Estimated by a model fitted to DFT

4H-SiC, Ni_i defect directly beside one Li atom in place of a host C atom by ML-estimated HSE06 → defect-pair binding energy for Li_C(-2) + Ni_i(0) → Li_C–Ni_i(-2) 1.71 eV
diamond cubic Si, complex of gold replacing a silicon atom and tin replacing a silicon atom by ML-predicted HSE06 → binding energy (positive if they attract) (between neutral defects) 0.22 eV
monoclinic HfO2, extra, interstitial Cu atom beside Fe replacing a Hf atom by estimated HSE06 → pair binding energy (Fe_Hf(-2) + Cu_i(+1) → Fe_Hf–Cu_i(-1)) 1.29 eV
wurtzite GaN (P63mc), Al on Ga's site next to N on Ga's site by ML-predicted HSE06 → association energy for Al_Ga(0) + N_Ga(-1) → Al_Ga–N_Ga(-1) 0.26 eV